Estimated by a model fitted to DFT

compound & theory & work of separation [J/m2] \\
\hline
BaF2(111)/Tm2O2S(0001) & estimated r²SCAN+rVV10 & 0.62 \\